Machine-learning estimates, not calculations

{"compound": "GeO2(10-10) [P3121]/NaBiO3(0001) [R-3]", "method": "ML-predicted r2SCAN+rVV10", "work of interfacial separation [J/m^2]": 0.7}
{"compound": "ScSb(100) [Fm-3m]/NiSi2(110) [Fm-3m]", "method": "ML-predicted r2SCAN+rVV10", "work of interfacial separation [J/m^2]": 1.2}
{"compound": "Pm-3n W(100) on Pm-3m PrMg(100)", "method": "ML-predicted r2SCAN+rVV10", "work of interfacial separation [J/m^2]": 3.2}
{"compound": "ZrSi2(021) [Cmcm]/Cr5B3(101) [I4/mcm]", "method": "ML-predicted r2SCAN+rVV10", "work of interfacial separation [J/m^2]": 4.2}